formula & space group & case & method & remark & result \\
\hline
Bi44S35Se21 glass & - & - & ML-r2SCAN with HSE06's shift & a learned potential made the glass; this method failed a lab check & predicted Tauc gap energy E_T 1.44 eV \\
film of CuZn(110) on scheelite-structured HfGeO4(112) & - & - & ML-r2SCAN+rVV10 & this method failed a lab check & interfacial work of separation 1.57 J m-2 \\
Zn(0001) on PtSi(111) (MnP structure) & - & - & ML-r2SCAN+rVV10 & this method failed a lab check & interfacial work of separation 1.73 J m-2 \\
Ir (iridium) & Fm-3m, cubic & Ru at infinite dilution & ML-r2SCAN & - & dissolution energy from the elemental solute -0.16 eV \\
LaS/diamond(111) contact & - & - & ML-r2SCAN with HSE06 band edges & this method failed a lab check & electron injection barrier 3.95 eV \\
Ti(0001) on BeO(10−10) (wurtzite structure) & - & - & ML-r2SCAN+rVV10 with HSE06 band edges & - & electron injection barrier 4.59 eV \\
CdHgTe2 & I-42d & (110) surface & ML-r2SCAN+rVV10 & - & surface energy σ 0.31 J m-2 \\
bilayer AuAg & - & - & ML-r2SCAN+rVV10 & this method failed a lab check & work of adhesion 0.464 J m-2 \\
Cmc21 Bi2SiO5(110) on I-42m Zr3GeO8(001) & - & - & ML-r2SCAN+rVV10 with HSE06 band edges & - & valence band offset ΔE_v (positive if lower in Zr3GeO8) 1.12 eV \\
amorphous SiO2–HfO2 dielectric stack incorporating a layer of Sc–Ce–O with cation fractions of 75% Sc and 25% Ce & - & - & ML-r2SCAN & a learned potential made the glass; this method failed a lab check; the HfO2 is largely crystalline & threshold-voltage change (ΔV_TH) -0.304 V \\
In4MoIr2 & I4/mmm, tetragonal & - & ML-PBEsol & - & G 61 GPa \\
Rb2Li4Sc4S9 & C2/m, monoclinic & - & ML-HSE06 & - & predicted electronic band gap 2.74 eV \\
CaB4O7 (calcium tetraborate) & Pmn2_1, orthorhombic & (010) facet & ML-r2SCAN & - & ionization energy 6.59 eV \\
film of IrAs3(100) on SiSe2(110) & - & - & ML-r2SCAN+rVV10 with HSE06 band edges & - & valence band offset ΔE_v (positive if lower in SiSe2) 2.00 eV \\
Si0.61B0.22Y0.17O0.722N0.722 glass & - & - & ML-r2SCAN & a learned potential made the glass & total dielectric constant (electronic + ionic) 8.4 \\
SrMnWO6 & P2_1/c, monoclinic & - & ML-HSE06 & - & electronic contribution to the dielectric constant 4.55 \\